## two-layer Co(SH)2 slab
ML-r2SCAN+rVV10 results
remark: this method failed a lab check
separation work: 0.487 J m⁻²

## V2GaMn2Cl11 (space group P32)
ML-r2SCAN+U results
ΔE_f: -1.52 eV per atom